Machine-learning estimates for known or invented materials (not simulated directly)

Task: estimate the ML-r2SCAN meta-GGA result for intermetallic Ni6TaAl [I4/mmm].
Answer: formation enthalpy -0.34 eV/atom

Q: What does ML-r2SCAN+U give for MnPd3O8 [R-3m] (at 300 K)?
A: The isotopically pure lattice thermal conductivity is 73 W m-1 K-1.

Q: What does ML-r2SCAN+rVV10 give for the magnesium cadmium arsenide MgCdAs4 [F222] (temperature: 300)?
A: The mean κ_lat at 300 K with no phonon–isotope scattering (r2SCAN phonon BTE) is 3.7 W m-1 K-1.

Task: estimate the ML-r2SCAN meta-GGA result for intermetallic BaSr2Au [R-3m].
Answer: formation enthalpy -0.40 eV/atom

Task: estimate the ML-r2SCAN+rVV10 result for P-3m1 Nd2O2S(0001) on Cmcm Sr3Sn2O7(100) (remark: this method failed a lab check).
Answer: ideal work of separation (W_sep) 0.85 J m⁻²

Q: What does ML-r2SCAN meta-GGA give for a neutral O vacancy in HfSiO4 [Cmcm] (O-rich)?
A: The energy of formation is 5.80 eV.

Q: What does ML-HSE06 hybrid DFT give for a H interstitial (H_i) in RuSbTe [P21/c] (remark: further charges may be stable)?
A: The (+/0) level relative to the valence band maximum is 0.94 eV.

Task: estimate the ML-r2SCAN+U result for Na3UTiVF12 [C2/c] (at T = 300 K).
Answer: isotopically pure lattice thermal conductivity 1.29 W m-1 K-1

Q: What does ML-r2SCAN+rVV10 give for the (01-1) Cr7Te10As12 surface [P1]?
A: The specific surface energy is 0.49 J m⁻².

Task: estimate the ML-r2SCAN and PBEsol+U result for MnAsSe [P213].
Answer: electronic dielectric constant 17.9

Q: What does ML-r2SCAN+U give for the (310) face of calcium vanadium fluoride CaVF4 [I41md] (from the bulk band edges)?
A: The valence band maximum below the vacuum level is 3.97 eV.

Task: estimate the ML-GGA-PBEsol result for manganese distannide (MnSn2) [I4/mcm].
Answer: electron-phonon resistivity at 300 K 52 μΩ-cm

Task: estimate the ML-HSE06 hybrid DFT result for the (13-1) MgCd5Cu2SeO10 surface [Cc] (from the bulk band edges).
Answer: valence band maximum below the vacuum level 5.95 eV

Q: What does ML-r2SCAN meta-GGA give for FeRu3Sn4 [C2/m]?
A: The electron-phonon resistivity at 300 K is 54 μΩ-cm.

Task: estimate the ML-r2SCAN+rVV10 with HSE06 band edges result for Re (0001) on polar orthorhombic hafnia-structured HfO2 (100).
Answer: n-type Schottky barrier 2.09 eV

Q: What does ML-r2SCAN meta-GGA give for NaAlAs2O7 [C2] (remark: without LO-TO splitting)?
A: The maximum zone-center phonon frequency (no LO-TO splitting) is 967 cm⁻¹.

Task: estimate the ML-r2SCAN meta-GGA result for La4Ga13FeIr3Rh9 [Pm].
Answer: modulus of rigidity (G) 51 GPa

Q: What does ML-r2SCAN+rVV10 give for PbSe (110) [Fm-3m] deposited on Sb (0001) [R-3m] (remark: this method failed a lab check)?
A: The ideal work of separation (W_sep) is 0.44 J m⁻².

Q: What does ML-HSE06+SOC give for Ge/Si0.9375Ge0.0625 on InAs(110) (remark: this method failed a lab check)?
A: The band offset VBM(Ge) − VBM(Si0.9375Ge0.0625) is 0.44 eV.

Task: estimate the ML-r2SCAN+U result for NiSc2SbO6 [P63/m].
Answer: formation enthalpy -2.58 eV/atom

Task: estimate the ML-r2SCAN+rVV10 result for amorphous 42.5HfO2–18.5Al2O3–18.5La2O3–20.5TiO2 (mol%) (remark: a learned potential made the glass).
Answer: Young's modulus 115 GPa

Task: estimate the ML-r2SCAN+rVV10 result for Co2B (101) [I4/mcm] deposited on BaI2 (101) [Pnma], lattice match 3 (remark: this method failed a lab check).
Answer: ideal work of separation (W_sep) 0.86 J m⁻²

Q: What does ML-r2SCAN meta-GGA give for the praseodymium neodymium thulium sulfide PrNdTm2S6 [P21/m]?
A: The ion-clamped dielectric constant (r²SCAN) is 6.59.

Q: What does ML-r2SCAN meta-GGA give for amorphous As17Se50S33 (remark: a learned potential made the glass)?
A: The ε(0) is 7.7.